Within ML-DFT (r2SCAN), a neutral Fe vacancy in FeSn [P4mm] (Fe-rich) is found to have a formation energy E_f of 0.22 eV. Within ML-DFT (r2SCAN), a neutral O vacancy in Hf3SnO2(VO4)4 [C2/m] (O-rich) is found to have a formation energy E_f of 4.07 eV. A neutral Rh vacancy in LiLu2ZnGe5Rh3 [Pmmm] (Rh-rich) was studied in ML-DFT (r2SCAN), where its formation energy E_f equals 1.85 eV. Within ML-DFT (r2SCAN), the point defect Vac(Si)× in Mn₃Si [Cmcm] (Si-rich growth conditions) is found to have a formation energy E_f of 2.67 eV. Within ML-r2SCAN+rVV10, the point defect Vac(Si)× in ordered Sn₂Ge₀.₅Si₀.₅Se₁.₅S₂.₅ [P1] (Si-rich growth conditions) is found to have a formation energy E_f of 3.32 eV. Within ML-DFT (r2SCAN), a neutral O vacancy in BaTiO3 [I4/mcm] (O-rich) is found to have a formation energy E_f of 5.07 eV. Within ML-DFT (r2SCAN), a neutral Cu vacancy in MgZrCu2 [Fm-3m] (Cu-rich) is found to have a formation energy E_f of 1.00 eV. Within ML-DFT (r2SCAN), a neutral Pb vacancy in Eu3As2PbS10 [P-3m1] (Pb-rich) is found to have a formation energy E_f of 2.13 eV. Within ML-DFT (r2SCAN), a neutral Al vacancy in Hf4AlC3 [P63/mmc] (Al-rich) is found to have a formation energy E_f of 2.84 eV. Within ML-DFT (r2SCAN), the point defect Vac(O)× in Al₄O₈Si [C2/m] (O-rich growth conditions) is found to have a formation energy E_f of 6.66 eV. Within ML-DFT (r2SCAN), a neutral Ge vacancy in La2Pd5Ge [I4mm] (Ge-rich) is found to have a formation energy E_f of 2.05 eV. Within ML-r2SCAN+rVV10, the point defect Vac(Cl)× in CaCl₃Na [R3̄] (Cl-rich growth conditions) is found to have a formation energy E_f of 5.08 eV. Within ML-DFT (r2SCAN), the point defect Vac(Mg)× in Al₂Au₄Mg₃S₁₂Sn₂ [C2] (Mg-rich growth conditions) is found to have a formation energy E_f of 4.98 eV. Within ML-DFT (r2SCAN), a neutral Ni vacancy in Na4Ni18Sn3Ge17 [P21/m] (Ni-rich) is found to have a formation energy E_f of 0.56 eV. A neutral In vacancy in Nb6In5Fe3 [C2/c] (In-rich) was studied in ML-DFT (r2SCAN), where its formation energy E_f equals 1.81 eV. Within ML-DFT (r2SCAN), the point defect Vac(Zr)× in C₂SiZr₃ [P6₃/mmc] (Zr-rich growth conditions) is found to have a formation energy E_f of 5.29 eV.